Calculated results with some random noise added

Within approximate HSE06, an Y–Sr defect pair (Y(Hf)–Sr(Hf)) in ferroelectric orthorhombic hafnium oxide is found to have an E_bind (Fermi level in the middle of the gap, positive means attraction) of -0.42 eV.